# A fitted model's guesses for known or invented materials

At the ML-r²SCAN level, the Ti5Te4/diamond(111) contact shows an interface energy E_int of 3.1 J/m^2. At the ML-r²SCAN level, Sc5Si3 on Si(001), with segregated Li shows an interface energy E_int of 0.7 J/m^2. At the ML-r²SCAN level, the TiRe/O-terminated diamond(110) contact shows an interface energy E_int of -3.5 J/m^2. According to ML-r²SCAN, the Ta3Sb/GaAs(110) contact has an interface energy E_int of 0.9 J/m^2. According to ML-r²SCAN, Er3Si5 on CdTe(110) has an interface energy E_int of 0.0 J/m^2. At the ML-r²SCAN level, Ru on BAs(001) shows an interface energy E_int of 1.4 J/m^2. At the ML-r²SCAN level, the MgPd/c-BN(110) contact shows an interface energy E_int of 3.7 J/m^2. At the ML-r²SCAN level, the MgAu/AlGaN2(000-1) contact shows an interface energy E_int of 1.5 J/m^2. At the ML-r²SCAN level, the ScRh/AlSb(110) contact shows an interface energy E_int of 0.4 J/m^2. At the ML-r²SCAN level, PtSn2 on AlGaAs2(001) shows an interface energy E_int of 0.8 J/m^2. According to ML-r²SCAN, ZrSi2 on CdSe(0001) has an interface energy E_int of -0.7 J/m^2. According to ML-r²SCAN, LaPt5 on Cd2SeTe(001) has an interface energy E_int of 0.3 J/m^2. According to ML-r²SCAN, the NbCrN/diamond(100) contact has an interface energy E_int of 3.2 J/m^2. At the ML-r²SCAN level, the NiP3/AlGaN2(000-1) contact shows an interface energy E_int of 1.8 J/m^2. According to ML-r²SCAN, OsO2 on GaAs(001) has an interface energy E_int of -1.3 J/m^2. At the ML-r²SCAN level, the PdH/InP(100) contact shows an interface energy E_int of -0.1 J/m^2. At the ML-r²SCAN level, ZrOs2 on β-Ga2O3(001) shows an interface energy E_int of -0.7 J/m^2. At the ML-r²SCAN level, the NiSi2/O-terminated diamond(111) contact shows an interface energy E_int of -5.1 J/m^2. At the ML-r²SCAN level, the ScB12/Si(111) contact, with P segregation shows an interface energy E_int of 1.1 J/m^2. According to ML-r²SCAN, Bi on BP(001) has an interface energy E_int of 1.0 J/m^2. At the ML-r²SCAN level, the Sc3RuC4/ZnO(000-1) contact shows an interface energy E_int of -4.6 J/m^2. At the ML-r²SCAN level, the Er/GaN(10-10) contact shows an interface energy E_int of -3.1 J/m^2. At the ML-r²SCAN level, the V/GaN(000-1) contact shows an interface energy E_int of -0.6 J/m^2. At the ML-r²SCAN level, the MoPt2Si3/ZnTe(110) contact shows an interface energy E_int of 1.0 J/m^2.